A fitted model's guesses (not calculations).

We ran ML-DFT (r2SCAN) on AsO₂F (P1) and found that its elastic constant (C66) is 31 GPa.
We ran ML-DFT (r2SCAN) on WIr₆Ge (P4/mmm) and found that its elastic constant (C66) is 190 GPa.